Predictions of a model fitted to DFT for materials that may not exist:

## ZnAl2O4(111) on ZnO(11-20)
ML-r²SCAN+rVV10 with HSE06 band edges results
valence band offset E_v(ZnAl2O4) − E_v(ZnO): -0.22 eV

## YAlO3(100) on AlGaAs2(001) [zincblende (100)]
ML-r²SCAN+rVV10 with HSE06 band edges results
valence band offset E_v(YAlO3) − E_v(AlGaAs2): -3.70 eV

## cubic CdS(110) on Mg2NF(001)
ML-r²SCAN+rVV10 with HSE06 band edges results
valence band offset E_v(CdS) − E_v(Mg2NF): -0.27 eV

## Ag2GeO3(010) on Si(100)
ML-r²SCAN+rVV10 with HSE06 band edges results
valence band offset E_v(Ag2GeO3) − E_v(Si): -0.80 eV

## LaYO3(100) on PbF2(111)
ML-r²SCAN+rVV10 with HSE06 band edges results
valence band offset E_v(LaYO3) − E_v(PbF2): 0.69 eV

## cubic GeTe(110) on NdNbO4(010)
ML-r²SCAN+rVV10 with HSE06 band edges results
remark: 4f levels left out
valence band offset E_v(GeTe) − E_v(NdNbO4): 3.86 eV

## FeGa3(111) on MgTe(10-10)
ML-r²SCAN+rVV10 with HSE06 band edges results
valence band offset E_v(FeGa3) − E_v(MgTe): 1.09 eV

## HfS2(0001) on orthorhombic BiVO4(010)
ML-r²SCAN+rVV10 with HSE06 band edges results
valence band offset E_v(HfS2) − E_v(BiVO4): 1.30 eV